Estimated by a model fitted to DFT

P6$_{3}$/mmc Ti$_{2}$AlC (0001)/R3c BiAlO$_{3}$ (11$\bar{2}$0); surrogate r2SCAN+rVV10 (remark: this method failed a lab check: work of separation); work per unit area to separate the interface into two free surfaces 4.38 J/m2